Output of a DFT surrogate for real and hypothetical materials.

Task: estimate the ML-r2SCAN+rVV10 result for a film of fluorite CaF$_2$(111) on hexagonal WSe$_2$(0001), fit 2.
Answer: interface dipole 0.0 eV